Predictions of a model fitted to DFT for known or invented materials

[ML-r²SCAN] monoclinic MoFeAs₂(1 0 1) surface (P2₁/m, No. 11): surface energy γ = 1.11 J/m2
[ML-r²SCAN] tetragonal LiFe₄Ni₂Pt₄Ta (P4/mmm, No. 123): K_0 = 191 GPa
[ML-r²SCAN+rVV10 with HSE06 band edges] Pd(001)–Sr₂TiO₄(001) interface: n-type SBH = 1.27 eV
[ML-r²SCAN+rVV10] amorphous Ge77Hf23 oxynitride with 38% N (remark: a learned potential made the glass): E = 105 GPa
[ML-r²SCAN] Ru₃Si/a-HfO₂ interface (remark: a learned potential made the glass): ideal work of separation with unrelaxed surfaces = 1.83 J/m2
[ML-r²SCAN] monoclinic Sr₅LaN₄ (C2/m, No. 12): modulus of elasticity in shear = 20.5 GPa
[ML-r²SCAN] Cd₃Al/a-SiO₂ interface (remark: a learned potential made the glass; this method failed a lab check): Φ_m,eff = 3.85 eV
[ML-r²SCAN] Y3CuAl4 (Pmmn): predicted electronic band gap = 0.00 eV